Machine-learning estimates, not calculations

titanium trisulfide (001) (P2_1/m) on a titanium nickel tin (110) (F-43m) substrate by surrogate r2SCAN+rVV10 => W_sep 1.59 J/m2
Fm-3m HfB12(100) on P63/mmc Co(0001) by surrogate r2SCAN+rVV10 => W_sep 4.76 J/m2
diniobium carbide (100) (Pnma) on a molybdenum(100) (Im-3m) substrate by surrogate r2SCAN+rVV10 => W_sep 5.24 J/m2
titanium diboride (0001) (P6/mmm) on a calcium metaniobate (010) (Pbcn) substrate by surrogate r2SCAN+rVV10 (remark: this method failed a lab check: work of separation) => W_sep 2.89 J/m2
titanium(0001) deposited on ζ-Fe2N-type ditungsten carbide (111) by surrogate r2SCAN+rVV10 (remark: this method has passed no lab check, and failed one on pairs that react) => W_sep 5.14 J/m2
HfW2(110) (Fd-3m) on an Y2MoO6(010) (C2/c) substrate by surrogate r2SCAN+rVV10 (remark: this method failed a lab check: work of separation) => W_sep 3.15 J/m2
zirconium carbide (100) (Fm-3m) on a dicobalt boride (110) (I4/mcm) substrate by surrogate r2SCAN+rVV10 => W_sep 4.28 J/m2
strontium tungstate (001) (I4_1/a) on an osmium diphosphide (101) (Pnnm) substrate by surrogate r2SCAN+rVV10 => W_sep 0.53 J/m2